A fitted model's guesses for materials that may not exist

V2Sr2BaO8 (R-3m, No. 166)
functional: ML-r²SCAN shifted to the HSE06 gap
refractive index at 589 nm (E ⊥ c): 2.00

Li2RbPS4 (I-42m, No. 121)
functional: ML-r²SCAN shifted to the HSE06 gap
refractive index at 589 nm (E ⊥ c): 2.06

rubidium aluminate (RbAlO2) (I-42d, No. 122)
functional: ML-r²SCAN shifted to the HSE06 gap
refractive index at 589 nm (E ⊥ c): 1.64

Sc2CCl2 (P-3m1, No. 164)
functional: ML-r²SCAN+rVV10 shifted to the HSE06 gap
refractive index at 589 nm (E ⊥ c): 3.13

Ba2Ca2BiSbSe (I4mm)
functional: ML-r²SCAN+rVV10 shifted to the HSE06 gap
refractive index at 589 nm (E ⊥ c): 3.78

NbCu2LaBa2O8 (I4/mcm, No. 140)
functional: ML-r²SCAN shifted to the HSE06 gap
refractive index at 589 nm (E ⊥ c): 2.57

Rb4TeSe (P4/mmm)
functional: ML-r²SCAN+rVV10 shifted to the HSE06 gap
refractive index at 589 nm (E ⊥ c): 1.94

BaSrGe (P4/nmm)
functional: ML-r²SCAN shifted to the HSE06 gap
refractive index at 589 nm (E ⊥ c): 3.79

AlInTeO6 (P-31c, No. 163)
functional: ML-r²SCAN shifted to the HSE06 gap
refractive index at 589 nm (E ⊥ c): 1.91

ZrHfON2 (I4mm, No. 107)
functional: ML-r²SCAN shifted to the HSE06 gap
refractive index at 589 nm (E ⊥ c): 2.40

BiRbSeS (R-3m, No. 166)
functional: ML-r²SCAN shifted to the HSE06 gap
refractive index at 589 nm (E ⊥ c): 3.54

Ta3Ba2KO10 (P4/mmm, No. 123)
functional: ML-r²SCAN shifted to the HSE06 gap
refractive index at 589 nm (E ⊥ c): 2.01

CsSr2Co2F11 (I-4m2)
functional: ML-r²SCAN+U shifted to the HSE06 gap
refractive index at 589 nm (E ⊥ c): 1.52

BiAuS2 (I-42m, No. 121)
functional: ML-r²SCAN+rVV10 shifted to the HSE06 gap
refractive index at 589 nm (E ⊥ c): 3.71

SrCaAg2Te2Cl2 (R-3m)
functional: ML-r²SCAN+rVV10 shifted to the HSE06 gap
refractive index at 589 nm (E ⊥ c): 2.59

CdCrTiP3O12 (R3c, No. 161)
functional: ML-r²SCAN+U shifted to the HSE06 gap
refractive index at 589 nm (E ⊥ c): 1.83

CdB9N (R-3m, No. 166)
functional: ML-r²SCAN shifted to the HSE06 gap
refractive index at 589 nm (E ⊥ c): 2.94

V3CrNa4S8 (R3m, No. 160)
functional: ML-r²SCAN shifted to the HSE06 gap
refractive index at 589 nm (E ⊥ c): 2.92

NiBi2PbS6 (R3, No. 146)
functional: ML-r²SCAN+U shifted to the HSE06 gap
refractive index at 589 nm (E ⊥ c): 4.05

Fr3UF8 (I4/mmm)
functional: ML-r²SCAN+U shifted to the HSE06 gap
refractive index at 589 nm (E ⊥ c): 1.57

K2HfO6H6 (P-3, No. 147)
functional: ML-r²SCAN+rVV10 shifted to the HSE06 gap
refractive index at 589 nm (E ⊥ c): 1.63

Co4Sr2Na4RbF19 (I-4m2, No. 119)
functional: ML-r²SCAN+U shifted to the HSE06 gap
refractive index at 589 nm (E ⊥ c): 1.51

potassium hexafluorobismuthate (KBiF6) (R-3, No. 148)
functional: ML-r²SCAN shifted to the HSE06 gap
refractive index at 589 nm (E ⊥ c): 1.53